Estimates for ideal, clean interfaces

We ran ML-r²SCAN+rVV10 on Ir$_{3}$Si$_{4}$(100) on Pd$_{7}$Se$_{2}$(001) and found that its work of separation (WoS) is 3.69 J m-2. We ran ML-r²SCAN+rVV10 on Fm-3m SnTe(110) on Fd-3m MgAl2O4(110) and found that its work of separation (WoS) is 0.6 J m-2. We ran ML-r²SCAN+rVV10 on Fd-3m Bi2Ir2O7(110) on Fm-3m Rb2PbCl6(110) (remark: this method failed a lab check: work of separation) and found that its work of separation (WoS) is 1.08 J m-2. We ran ML-r²SCAN+rVV10 on TiNiSn(100) on BiInO$_{3}$(110) and found that its work of separation (WoS) is 1.87 J m-2.